Calculated results with some random noise added

{"formula": "monoclinic ZrO2", "case": "nitrogen substituting for oxygen next to substitutional strontium on the zirconium sublattice", "xc": "approximate HSE06", "remark": "N_O–Sr_Zr(+5) may not be converged; the host may rearrange around Sr_Zr(0)", "pair binding energy (N_O(+5) + Sr_Zr(0) → N_O–Sr_Zr(+5)) [eV]": 1.07}
{"formula": "α-quartz SiO2", "case": "nearest-neighbor pair of a H atom at an interstitial site and Hf at a Si site", "xc": "approximate HSE06", "E_B (neutral) [eV]": 0.2}
{"formula": "tetragonal GeO2", "case": "N_O substitutional defect directly beside the Al-on-Ge substitution", "xc": "approximate HSE06", "binding energy with pair and constituents neutral [eV]": 0.26}
{"formula": "beta-Ga2O3", "sg": "C2/m", "case": "Cl occupying one O site paired with one S atom in place of a host O atom at nearest-neighbour distance", "xc": "approximate HSE06", "binding energy with pair and constituents neutral [eV]": 0.18}